Estimated by a model fitted to DFT

surrogate r2SCAN+rVV10 gives Y3Ge5 (001) [Fdd2]/V3B4 (001) [Immm] a work per unit area to separate the interface into two free surfaces of 4.43 J m-2.

surrogate r2SCAN+rVV10 gives I4/mcm V5Si3(110) on Ibam Ba2ZnAs2(010) (remark: this method failed a lab check: work of separation) a work per unit area to separate the interface into two free surfaces of 1.61 J m-2.

surrogate r2SCAN+rVV10 gives BaTiO3 (110) [P4mm]/SrTiO3 (110) [Pm-3m] a work per unit area to separate the interface into two free surfaces of 3.03 J m-2.

surrogate r2SCAN+rVV10 gives Cmcm NiB(010) on R-3m Sr3V2O8(01-12) (remark: this method failed a lab check: work of separation) a work per unit area to separate the interface into two free surfaces of 0.61 J m-2.

surrogate r2SCAN+rVV10 predicts that Ce(001) on MoB(112) (α-MoB structure) (remark: this method has passed no lab check, and failed one on pairs that react) has a reversible work per unit area to separate the interface into two free surfaces of 3.42 J m-2.

surrogate r2SCAN+rVV10 predicts that Cu3Ge (001) [Pmmn]/RbAlF4 (100) [P4/mbm] (remark: this method failed a lab check: work of separation) has a work per unit area to separate the interface into two free surfaces of 0.37 J m-2.

surrogate r2SCAN+rVV10 predicts that R-3m LiRhO2(0001) on R-3c Al2O3(0001) has a work per unit area to separate the interface into two free surfaces of 1.98 J m-2.

surrogate r2SCAN+rVV10 predicts that ThCu2P2 (0001) [P-3m1]/Li3As (0001) [P63/mmc] has a work per unit area to separate the interface into two free surfaces of 0.99 J m-2.

surrogate r2SCAN+rVV10 predicts that P63/mmc NiSb(0001) on P-4m2 Ga2AsP(100) [zincblende (110)] (remark: this method failed a lab check: work of separation) has a work per unit area to separate the interface into two free surfaces of 2.02 J m-2.

surrogate r2SCAN+rVV10 gives YB12 (111) [Fm-3m]/K (110) [Im-3m] a work per unit area to separate the interface into two free surfaces of 1.41 J m-2.

surrogate r2SCAN+rVV10 gives SrZnO2 (100) [Pnma]/TiO2 (101) [I41/amd] a work per unit area to separate the interface into two free surfaces of 0.76 J m-2.

surrogate r2SCAN+rVV10 gives V3Ge (111) [Pm-3n]/PtIn2 (111) [Fm-3m] a work per unit area to separate the interface into two free surfaces of 2.69 J m-2.

surrogate r2SCAN+rVV10 predicts that MnSb (10-10) [P63/mmc]/Cr2AlC (0001) [P63/mmc] has a work per unit area to separate the interface into two free surfaces of 3.15 J m-2.

surrogate r2SCAN+rVV10 predicts that the interface between Au (111) and Zr-terminated CaZrO3 (010) (remark: this method failed a lab check: a work of adhesion's change between two substrates) has a reversible work per unit area to separate the interface into two free surfaces of 1 J m-2.

surrogate r2SCAN+rVV10 gives YbHg (100) [Pm-3m]/Na3PaF8 (110) [I4/mmm] (remark: this method failed a lab check: work of separation) a work per unit area to separate the interface into two free surfaces of 1.08 J m-2.

surrogate r2SCAN+rVV10 predicts that the interface between Li (110) and V-terminated SrVO3 (001) (remark: this method has passed no lab check, and failed one on pairs that react) has a reversible work per unit area to separate the interface into two free surfaces of 2.18 J m-2.

surrogate r2SCAN+rVV10 predicts that V (110) [Im-3m]/MnSe (100) [Fm-3m] (remark: this method failed a lab check: work of separation) has a work per unit area to separate the interface into two free surfaces of 2.42 J m-2.

surrogate r2SCAN+rVV10 gives the interface between NiAl (110) and ZrSiO4 (100) (remark: this method failed a lab check: a work of adhesion's change between two substrates) a reversible work per unit area to separate the interface into two free surfaces of 0.9 J m-2.

surrogate r2SCAN+rVV10 predicts that the interface between Os (0001) and Ta-terminated Ta2AlC (0001) (remark: this method has passed no lab check, and failed one on pairs that react) has a reversible work per unit area to separate the interface into two free surfaces of 6.06 J m-2.

surrogate r2SCAN+rVV10 gives Ni3S2 (01-12) [R32]/LaMg (110) [Pm-3m] a work per unit area to separate the interface into two free surfaces of 3.2 J m-2.

surrogate r2SCAN+rVV10 gives Yb (100) [Fm-3m]/Zr5Si3 (10-10) [P63/mcm] a work per unit area to separate the interface into two free surfaces of 2.03 J m-2.

surrogate r2SCAN+rVV10 predicts that TiSb2 (101) [I4/mcm]/Cu2ZnGeS4 (110) [I-42m] (remark: this method failed a lab check: work of separation) has a work per unit area to separate the interface into two free surfaces of 0.87 J m-2.

surrogate r2SCAN+rVV10 gives NbSb2 (001) [C2/m]/YB12 (100) [Fm-3m] a work per unit area to separate the interface into two free surfaces of 3.5 J m-2.

surrogate r2SCAN+rVV10 predicts that Fd-3m LaNi2(100) on Pm-3n Nb3Au(100) has a work per unit area to separate the interface into two free surfaces of 3.89 J m-2.

surrogate r2SCAN+rVV10 predicts that the interface between In (101) and SrO (110) (remark: this method failed a lab check: a work of adhesion's change between two substrates) has a reversible work per unit area to separate the interface into two free surfaces of 1.31 J m-2.

surrogate r2SCAN+rVV10 gives Fm-3m LaH2(111) on Pnma Pt2Ge3(001) a work per unit area to separate the interface into two free surfaces of 2 J m-2.

surrogate r2SCAN+rVV10 gives P-6m2 MoP(0001) on Cmce Ga(001) a work per unit area to separate the interface into two free surfaces of 4.01 J m-2.

surrogate r2SCAN+rVV10 gives P-6m2 MoP(10-11) on Pm-3n Nb3Ge(110) a work per unit area to separate the interface into two free surfaces of 4.5 J m-2.

surrogate r2SCAN+rVV10 gives V3B4 (001) [Immm]/InGaSb2 (112) [P-4m2] [zincblende (110)] (remark: this method failed a lab check: work of separation) a work per unit area to separate the interface into two free surfaces of 2.52 J m-2.

surrogate r2SCAN+rVV10 predicts that Ru (10-11) [P63/mmc]/DyH2 (111) [Fm-3m] has a work per unit area to separate the interface into two free surfaces of 3.19 J m-2.

surrogate r2SCAN+rVV10 predicts that R-3 La4Ti3O12(0001) on R-3c Al2O3(0001) has a work per unit area to separate the interface into two free surfaces of 2.24 J m-2.

surrogate r2SCAN+rVV10 predicts that Zr2Se (100) [Pnnm]/CdCN2 (01-12) [R-3m] (remark: this method failed a lab check: work of separation) has a work per unit area to separate the interface into two free surfaces of 1.01 J m-2.